Hf3Sc6Co2Sn5Au6(100) slab [Amm2, orthorhombic] by ML-DFT (r2SCAN) -> surface formation energy 1.39 J m-2
film of HoS(100) [Fm-3m] on CaF2(111) [Fm-3m] by ML-r²SCAN+rVV10 with HSE06 band edges (remark: this method failed a lab check; 4f levels left out) -> electron Schottky barrier 1.38 eV
Rh(001) in contact with berlinite-structured GaPO4(01−12) by ML-r²SCAN+rVV10 (remark: this method failed a lab check) -> work of separation 1.20 J m-2
Sc6Ru5 [Ibam, orthorhombic] by ML-r²SCAN, quasi-harmonic to first order -> r²SCAN orientation-averaged coefficient of linear thermal expansion at 300 K 8.4 ×10⁻⁶ K⁻¹
La2Gd3U4Co8BiO34 [P4/nmm, tetragonal] by ML-hybrid DFT (HSE06) -> predicted band gap E_g 2.03 eV
AlGaN2(000-1) with an Yb overlayer by ML-DFT (r2SCAN) -> interface energy per unit area 0.05 J m-2
ZrS3 monolayer in contact with Ir(111) by ML-r²SCAN+rVV10 -> work per unit area to rigidly separate the interface 2.01 J m-2
Cl dissolved in Al at 600 K by ML-DFT (r2SCAN) -> free energy of solute segregation to grain boundaries -1.41 eV
Pnma YAlO3(100) on R3m InSe(0001), fit 2 by ML-r²SCAN+rVV10 with HSE06 band edges -> barrier height for holes going from the film to the substrate -2.08 eV
BaAl(BO3)F2 [P-62c, hexagonal], Be-on-B substitution (Be_B) by ML-hybrid DFT (HSE06) (remark: further charges may be stable) -> (-1/0) level relative to the valence band maximum 1.44 eV
Cu2Hg2O5 [Pna21, orthorhombic] by ML-r²SCAN+rVV10 -> predicted band gap E_g 0.59 eV
AlSb(110) with a La2Sb overlayer by ML-r²SCAN with HSE06 band edges (remark: this method failed a lab check) -> electron Schottky barrier 0.74 eV
CsZnBi2 [I4/mmm, tetragonal], neutral vacant Bi site (Va_Bi), Bi-rich regime by ML-DFT (r2SCAN) -> ΔE_f 0.62 eV
SrTaO3 [I4/mcm, tetragonal] by ML-hybrid DFT (HSE06) -> predicted band gap E_g 0.00 eV
SnSiO4 [Cmmm], (151) surface by ML-r²SCAN+rVV10 -> E_vac − E_VBM 7.61 eV
amorphous Co71B9Ti20 by ML-DFT (r2SCAN) (remark: a learned potential made the glass; the modulus is about 15% above a fully relaxed glass's) -> Young's modulus of elasticity 156 GPa
Ir2InB2 [Cmmm] by ML-r²SCAN, from the Fermi surface -> directionally averaged Drude plasma energy 5.42 eV
PbPdS [Pban] by ML-DFT (r2SCAN) -> predicted band gap E_g 0.00 eV
HfNb16Ni9PbO52(112) slab [P-1, triclinic] by ML-r²SCAN+U -> surface formation energy 1.08 J m-2
Be2BSi2N5 [C2], (010) surface by ML-DFT (r2SCAN) -> surface formation energy 2.51 J m-2
crystalline Ta3MoN4 on amorphous Al2O3 by ML-DFT (r2SCAN) (remark: a learned potential made the glass) -> unrelaxed W_ad 1.06 J m-2
RbLaCeGeS2 [P3m1, trigonal] by ML-r²SCAN+rVV10 -> modulus of rigidity (G) 25.3 GPa
CsLiTiS3 [Cmcm, orthorhombic] by ML-r²SCAN and r²SCAN+rVV10 -> total (electronic + ionic) dielectric constant 18.3
Ba3Nb6Zn2In3N27 [Pna21, orthorhombic] by ML-r²SCAN+rVV10 -> hole eff. mass 6.1 m_e
Hf0.9B0.1O1.95 on top of InAs by ML-r²SCAN with hybrid band edges (remark: a learned potential made the glass; this method failed a lab check) -> CBO (insulator minus the semiconductor) 3.51 eV
Nb4AuC3(101) slab [Pm, monoclinic] by ML-DFT (r2SCAN) -> surface formation energy 2.12 J m-2
PtCoO2(01-12) [R-3m] covered by CaS(100) [Fm-3m] by ML-r²SCAN+rVV10 (remark: this method failed a lab check) -> work of separation 0.86 J m-2
Cr(110) in contact with fluorite-structured BaF2(110) by ML-r²SCAN+rVV10 with HSE06 band edges -> electron Schottky barrier 2.62 eV
Sr2Mg3(PO4)2(TeO3)2 [P21/c, monoclinic] by ML-DFT (r2SCAN) -> hole eff. mass 9.0 m_e
Cd0.8125Mg0.1875S0.375Se0.625/Zn0.1875Cd0.8125Se0.375Te0.625 interface on ZnTe(001) by ML-HSE06 + SOC (remark: this method failed a lab check) -> barrier height for holes going from the first layer to the second layer -0.93 eV
ZnW2O5 [R3m, rhombohedral], neutral vacant W site (Va_W), W-rich regime by ML-DFT (r2SCAN) -> ΔE_f 1.78 eV
glassy As–Te–Se (12 at.% As, 40 at.% Te and 48 at.% Se) by ML-r²SCAN+rVV10 (remark: a learned potential made the glass) -> Young's modulus of elasticity 16.3 GPa